# Approximate values from a learned model for materials that may not exist (not simulated directly)

[ML-r2SCAN on a learned potential's paths] VGe2 (P6222), Ge migration by the vacancy mechanism, path: the easiest: migration energy ΔE_m = 0.31 eV